S2AgCo (space group Cmcm) / ML-DFT-r2SCAN / resistivity ρ at 300 K: 62 μΩ·cm
orthorhombic Nb₃AlC (space group Cmcm, no. 63) / ML-DFT-PBEsol / resistivity ρ at 300 K: 41.3 μΩ·cm
orthorhombic La₄RuPt₂ (space group Pbam, no. 55) / ML-DFT-r2SCAN / resistivity ρ at 300 K: 85 μΩ·cm
tetragonal YSc₂Al₃ (space group P4/mmm, no. 123) / ML-PBEsol with spin–orbit coupling / resistivity ρ at 300 K: 26.5 μΩ·cm
tetragonal CaCoAuP (space group P4/nmm, no. 129) / ML-DFT-r2SCAN / resistivity ρ at 300 K: 24.5 μΩ·cm
orthorhombic titanium monoboride (space group Cmcm, no. 63) / ML-DFT-r2SCAN / resistivity ρ at 300 K: 13.7 μΩ·cm
orthorhombic NiSnGe (space group Cmcm, no. 63) / ML-DFT-r2SCAN / resistivity ρ at 300 K: 17.6 μΩ·cm
hexagonal Sc₂ZrB₆ (space group P6/mmm, no. 191) / ML-DFT-r2SCAN / resistivity ρ at 300 K: 9.0 μΩ·cm
orthorhombic Zr₃Al₃Si₃Pt₂ (space group Pnma, no. 62) / ML-DFT-r2SCAN / resistivity ρ at 300 K: 52 μΩ·cm
rhombohedral TaSi₄P₄W₃ (space group R-3, no. 148) / ML-DFT-r2SCAN / resistivity ρ at 300 K: 48 μΩ·cm
orthorhombic ScFeP (space group Pnma, no. 62) / ML-DFT-r2SCAN / resistivity ρ at 300 K: 81 μΩ·cm
LaGaSn (space group P3m1) / ML-DFT-r2SCAN / resistivity ρ at 300 K: 45.9 μΩ·cm
LiAlSi (space group Cmmm) / ML-DFT-r2SCAN / resistivity ρ at 300 K: 35.9 μΩ·cm
YAg2Si2 (space group I4/mmm) / ML-DFT-r2SCAN / resistivity ρ at 300 K: 12.0 μΩ·cm
La2Mg8Sn3 (space group R3m) / ML-DFT-r2SCAN / resistivity ρ at 300 K: 58 μΩ·cm
tetragonal Nb₇Si (space group I4/mmm, no. 139) / ML-DFT-r2SCAN / resistivity ρ at 300 K: 60 μΩ·cm
tetragonal LaPtGa (space group I-4m2, no. 119) / ML-DFT-r2SCAN / resistivity ρ at 300 K: 74 μΩ·cm
hexagonal HoVB₄ (space group P6/mmm, no. 191) / ML-DFT-PBEsol / resistivity ρ at 300 K: 9.7 μΩ·cm
cubic Co₃Ni (space group Pm-3m, no. 221) / ML-DFT-PBEsol / resistivity ρ at 300 K: 2.30 μΩ·cm
tetragonal Sb₄Pd₃Cu (space group P4/mmm, no. 123) / ML-DFT-r2SCAN / resistivity ρ at 300 K: 22.6 μΩ·cm
tetragonal CaTiGa₂Au₄ (space group I4/mmm, no. 139) / ML-DFT-r2SCAN / resistivity ρ at 300 K: 39.0 μΩ·cm
rhombohedral MnTe₄Pt₆Rh₂ (space group R3, no. 146) / ML-DFT-PBEsol / resistivity ρ at 300 K: 46.3 μΩ·cm
Ti4Nb5NiSb3C3 (space group Cmmm) / ML-DFT-r2SCAN / resistivity ρ at 300 K: 65 μΩ·cm
tetragonal ScTa₂WC₄ (space group P4/mmm, no. 123) / ML-DFT-r2SCAN / resistivity ρ at 300 K: 35.7 μΩ·cm
cubic Tm₃PbNi (space group Pm-3m, no. 221) / ML-DFT-r2SCAN / resistivity ρ at 300 K: 65 μΩ·cm
Y5FeSe4 (space group I4/m) / ML-DFT-r2SCAN / resistivity ρ at 300 K: 102 μΩ·cm
Mg2TiMnInW2N6 (space group P4mm) / ML-DFT-r2SCAN / resistivity ρ at 300 K: 36.7 μΩ·cm
monoclinic Ca₂UTiN₃ (space group C2/m, no. 12) / ML-DFT-r2SCAN / resistivity ρ at 300 K: 65 μΩ·cm
triclinic Cs₂KSrAg₄Sb₄ (space group P1, no. 1) / ML-DFT-r2SCAN / resistivity ρ at 300 K: 77 μΩ·cm
monoclinic AlMo₄N₅ (space group Cm, no. 8) / ML-DFT-r2SCAN / resistivity ρ at 300 K: 62 μΩ·cm
orthorhombic Pd₅Ta₂Al (space group Pbam, no. 55) / ML-DFT-r2SCAN / resistivity ρ at 300 K: 73 μΩ·cm
trigonal CaZn₂Si₂Ge₂ (space group P-3m1, no. 164) / ML-DFT-PBEsol / resistivity ρ at 300 K: 42.7 μΩ·cm